Predictions of a model fitted to DFT (not simulated directly).

Task: estimate the ML-HSE result for AsPS [Pca21].
Answer: predicted band gap 1.81 eV

Task: estimate the ML-r²SCAN result for V solute in W at 600 K.
Answer: free energy of segregation to grain boundaries -0.18 eV

Q: What does ML-RPBE give for a (11-3)-oriented surface of Gd2NiO6Pd [P21/c]?
A: The adsorption energy of N by RPBE is 1.41 eV.

Q: What does ML-r²SCAN give for Nb3O12Sr3Tl [R3] (for T = 300 K)?
A: The isotopically pure lattice thermal conductivity is 1.84 W/(m K).

Task: estimate the ML-GGA-PBEsol result for a (103)-oriented surface of As21Au7CoTh29 [I4/mmm].
Answer: work function 3.38 eV

Q: What does ML-HSE06+SOC give for the Ge0.84375Si0.15625–Si0.59375Ge0.3125Sn0.09375 heterointerface on a (110) GaAs substrate (remark: this method failed a lab check)?
A: The hole barrier from the first layer into the second is 0.21 eV.

Task: estimate the ML-r²SCAN result for AgLaTe2 [P3m1].
Answer: electronic permittivity 8.6

Task: estimate the ML-r²SCAN result for the (001) surface of BaPr2Te2F4 [I4/mmm] (remark: 4f levels left out).
Answer: ionization potential 5.99 eV

Task: estimate the ML-r²SCAN with HSE06 band edges result for an O_i center in AsIIn2O4 [P-1] (at the allowed chemical potentials that minimize its formation energy) (remark: further charges may be stable).
Answer: formation energy with Fermi level in mid gap 1.99 eV

Task: estimate the ML-r²SCAN result for a (20-1)-oriented surface of Ga8Rb2Se13 [C2/m].
Answer: ionization potential 4.83 eV

Q: What does ML-r²SCAN+rVV10 with HSE06 band edges give for P-3m1 MgI2(0001) on F-43m InP(110)?
A: The valence offset (film less substrate) is -1.44 eV.

Task: estimate the ML-r²SCAN+rVV10 with HSE06 band edges result for ML GeS on a Td-WTe2 electrode (remark: this method failed a lab check).
Answer: electron barrier 1.58 eV

Q: What does ML-r²SCAN give for Ge2MgNb2S14Si2 [P-1]?
A: The bulk modulus is 18.1 GPa.

Q: What does ML-r²SCAN give for Mg3SnZn [P21/m]?
A: The plasma frequency is 5.37 eV.

Q: What does ML-r²SCAN+rVV10 with HSE06 band edges give for CuAl(001) on a TiO2(101) [P42/mnm] substrate (remark: this method failed a lab check)?
A: The electron barrier is 0.41 eV.

Task: estimate the ML-r²SCAN+rVV10 result for trigonal SiO2(10-10) covered by Ca2Si(011), lattice match 3 (remark: this method failed a lab check).
Answer: work of separation 2.91 J/m²

Q: What does ML-r²SCAN, quasi-harmonic to first order give for Cu3Ga15Hf2Ta2 [F-43m]?
A: The mean linear thermal expansion at 300 K by r2SCAN is 13.5 10⁻⁶/K.

Q: What does ML-r²SCAN+rVV10 give for a CoAl(110) coating on CaMoO4(112) (remark: this method failed a lab check)?
A: The work of separation is 0.89 J/m².

Task: estimate the ML-r²SCAN result for BaCsP [F-43m].
Answer: electronic permittivity by r2SCAN 5.83

Q: What does ML-r²SCAN give for Rb3Lu(AsO4)2 [P-3m1]?
A: The hole mass is 6.4 m_e.

Q: What does ML-r²SCAN+rVV10 give for Pb(111) on BaF2(110) (fluorite structure) (remark: this method failed a lab check)?
A: The work of separation is 0.27 J/m².

Task: estimate the ML-r²SCAN+rVV10 result for ZnTe(100) covered by BaZrO3(110) (remark: this method failed a lab check).
Answer: work of separation 0.83 J/m²

Task: estimate the ML-r²SCAN+rVV10 with HSE06 band edges result for Ir(001) on BaSO4(100) (baryte structure).
Answer: electron barrier 3.97 eV

Q: What does ML-r²SCAN give for HfMo2Cu2 [P-4m2]?
A: The plasma frequency is 4.00 eV.

Q: What does ML-r²SCAN give for a (001)-oriented surface of OTi3Zn [Pnma]?
A: The surface energy is 2.04 J/m².

Q: What does ML-r²SCAN with HSE06 band edges give for PtTe2 on AlGaAs2(110) (remark: this method failed a lab check)?
A: The electron barrier is 1.02 eV.

Task: estimate the ML-r²SCAN result for a (10-14)-oriented surface of HfSb2Sr [R-3m].
Answer: surface energy 0.47 J/m²

Q: What does ML-r²SCAN give for AuZr3 [Pm-3n]?
A: The resistivity at 300 K is 51 μΩ cm.

Task: estimate the ML-HSE06+SOC result for the AlSb0.1875As0.8125–Al0.75Ga0.25As0.375Sb0.625 heterointerface on a (001) InP substrate (remark: this method failed a lab check).
Answer: electron barrier from the first layer into the second 0.35 eV

Q: What does an ML model of a dielectric-dependent hybrid+SOC give for the BiInO3–SrGeO3 heterointerface on a (001) SrHf0.25Ti0.75O3 substrate (remark: this method failed a lab check)?
A: The hole barrier from the first layer into the second is 0.71 eV.

Q: What does ML-HSE give for Cl6Cs2LiPu [P21/m]?
A: The electronic permittivity is 2.79.

Task: estimate the ML-r²SCAN result for AlHfN2 [P4/mmm].
Answer: mean linear thermal expansion at 300 K 9.2 ppm/K